Surrogate-model predictions

Task: estimate the ML-hybrid DFT (HSE06) result for a pair made of a Ga dopant on a C site and an As dopant on a Si site in 4H-SiC [P63mc, hexagonal] (remark: shallow levels aren't counted).
Answer: (2+/1+) defect level above the top of the valence band 0.12 eV

Task: estimate the surrogate hybrid DFT (HSE06) result for a pair made of a Ti dopant on a Si site and a Cl dopant on an O site in zircon (ZrSiO4) (remark: shallow levels aren't counted).
Answer: (3+/1+) defect level above the top of the valence band 0.25 eV